{"compound": "Ti4V4Mo3", "space_group": "C2/m", "method": "ML-DFT (r2SCAN)", "states at Fermi level with spin-orbit coupling [per eV per atom]": 1.03}
{"compound": "MgIr2Ge2", "space_group": "I4/mmm", "method": "ML-DFT (r2SCAN)", "interband ε2 (1.5 eV)": 15.1}
{"compound": "Li2CdO4", "space_group": "I41/a", "method": "ML-DFT (r2SCAN)", "hole density of states mass [m_e]": 5.9}
{"compound": "ordered Al0.1In0.8Ga0.1Ag3", "space_group": "P4/mmm", "method": "ML-DFT (r2SCAN)", "interband ε2 (1.5 eV)": 11.4}